Machine-learning estimates, not calculations

Calculations on VH₂ (111) [Fm-3m] on Al₄C₃ (0001) [R-3m] with ML-estimated r²SCAN+rVV10 (remark: this method failed a lab check: work of separation) yield an ideal work of separation of 0.91 J/m2.
With ML-estimated r²SCAN+rVV10, we obtain for Cu(001) on LaInO3(100) (orthorhombic perovskite structure) (remark: this method failed a lab check: a work of adhesion's change between two substrates) an ideal work of separation of 1.44 J/m2.
With ML-estimated r²SCAN+rVV10, we obtain for GaP (111)A [F-43m] on ThO₂ (111) [Fm-3m] an ideal work of separation of 1.27 J/m2.
Calculations on W (100) [Pm-3n] on Pt (110) [Fm-3m] with ML-estimated r²SCAN+rVV10 yield an ideal work of separation of 6.09 J/m2.
Calculations on P6/mmm MgB2(10-10) on Pmmn Ag3Sn(001) with ML-estimated r²SCAN+rVV10 yield an ideal work of separation of 1.71 J/m2.
Calculations on AlP (100) [F-43m] on SrMoO₄ (001) [I4₁/a] with ML-estimated r²SCAN+rVV10 yield an ideal work of separation of 1.38 J/m2.
Calculations on ScPd₃ (100) [Pm-3m] on CdTe (100) [F-43m] with ML-estimated r²SCAN+rVV10 (remark: this method failed a lab check: work of separation) yield an ideal work of separation of 1.9 J/m2.
With ML-estimated r²SCAN+rVV10, we obtain for CsHgF₃ (110) [Pm-3m] on Ga₂Se₃ (010) [Cc] an ideal work of separation of 0.81 J/m2.
With ML-estimated r²SCAN+rVV10, we obtain for NbB₂ (10-11) [P6/mmm] on BiSe₂ (10-1) [C2/m] (remark: this method failed a lab check: work of separation) an ideal work of separation of 1.46 J/m2.
Calculations on SrS₂ (001) [I4/mcm] on YCuS₂ (100) [Pnma] with ML-estimated r²SCAN+rVV10 yield an ideal work of separation of 1.08 J/m2.
With ML-estimated r²SCAN+rVV10, we obtain for Ga (010) on a tungsten carbide-type MoC (10−11) substrate (remark: this method has passed no lab check, and failed one on pairs that react) an ideal work of separation of 2.85 J/m2.
With ML-estimated r²SCAN+rVV10, we obtain for BeO (11-20) [P6₃mc] on ScNiBi (110) [F-43m] an ideal work of separation of 0.54 J/m2.
Calculations on HfO₂ (110) [Fm-3m] on BaTe₂ (112) [I4/mcm] with ML-estimated r²SCAN+rVV10 yield an ideal work of separation of 0.74 J/m2.
Calculations on TaN (10-10) [P-6m2] on YNi₂ (111) [Fd-3m] with ML-estimated r²SCAN+rVV10 yield an ideal work of separation of 2.96 J/m2.
With ML-estimated r²SCAN+rVV10, we obtain for Zr₅Si₃ (10-10) [P6₃/mcm] on SmRh (110) [Pm-3m] an ideal work of separation of 3.08 J/m2.
Calculations on YNi₂ (111) [Fd-3m] on V₂GaC (0001) [P6₃/mmc] with ML-estimated r²SCAN+rVV10 yield an ideal work of separation of 3.63 J/m2.
Calculations on V₃B₂ (201) [P4/mbm] on BaMgF₄ (010) [Cmc2₁] with ML-estimated r²SCAN+rVV10 (remark: this method failed a lab check: work of separation) yield an ideal work of separation of 0.8 J/m2.
With ML-estimated r²SCAN+rVV10, we obtain for Cd (10-10) [P6₃/mmc] on NiSb (10-10) [P6₃/mmc] an ideal work of separation of 1.35 J/m2.
With ML-estimated r²SCAN+rVV10, we obtain for Pt₃Si (110) [C2/m] on Zr (0001) [P6₃/mmc] an ideal work of separation of 5.15 J/m2.
Calculations on TaN (100) [Fm-3m] on InGaAs₂ (100) [P-4m2] [zincblende (110)] with ML-estimated r²SCAN+rVV10 (remark: this method failed a lab check: work of separation) yield an ideal work of separation of 1.25 J/m2.
Calculations on TiSb₂ (112) [I4/mcm] on ZnO (0001)B [P6₃mc] with ML-estimated r²SCAN+rVV10 (remark: this method failed a lab check: work of separation) yield an ideal work of separation of 1.62 J/m2.
With ML-estimated r²SCAN+rVV10, we obtain for P63/mmc TiSe(10-10) on P41212 Ti5Si4(101) an ideal work of separation of 2.24 J/m2.
With ML-estimated r²SCAN+rVV10, we obtain for MgB₂ (0001) [P6/mmm] on TiW (111) [Fd-3m] [bcc (111)] an ideal work of separation of 6 J/m2.
With ML-estimated r²SCAN+rVV10, we obtain for LiPd (10-10) [P-6m2] on WN (10-10) [P-6m2] an ideal work of separation of 2.11 J/m2.
Calculations on Ru₅Si₃ (010) [Pbam] on Fe₂B (101) [I4/mcm] with ML-estimated r²SCAN+rVV10 yield an ideal work of separation of 4.07 J/m2.
With ML-estimated r²SCAN+rVV10, we obtain for NbSi₂ (0001) [P6₂22] on Zr₅Al₃C (0001) [P6₃/mcm] an ideal work of separation of 3.61 J/m2.
With ML-estimated r²SCAN+rVV10, we obtain for YZn (111) [Pm-3m] on InTe (100) [Fm-3m] an ideal work of separation of 2.17 J/m2.
Calculations on Cmcm Gd3NbO7(100) on Cmcm SnSe(010) with ML-estimated r²SCAN+rVV10 yield an ideal work of separation of 0.68 J/m2.
Calculations on Pt (110) [Fm-3m] on ZnWO₄ (010) [P2/c] with ML-estimated r²SCAN+rVV10 (remark: this method failed a lab check: work of separation) yield an ideal work of separation of 1.14 J/m2.
Calculations on Pt (001) on a TiSi₂ (010) (C49 type) substrate with ML-estimated r²SCAN+rVV10 (remark: this method has passed no lab check, and failed one on pairs that react) yield an ideal work of separation of 5.07 J/m2.
With ML-estimated r²SCAN+rVV10, we obtain for Ba (110) on a zircon-type ZrSiO₄ (100) substrate (remark: this method failed a lab check: a work of adhesion's change between two substrates) an ideal work of separation of 0.99 J/m2.
Calculations on I-42m V3S(110) on P63/m PrBr3(11-20) with ML-estimated r²SCAN+rVV10 (remark: this method failed a lab check: work of separation) yield an ideal work of separation of 0.75 J/m2.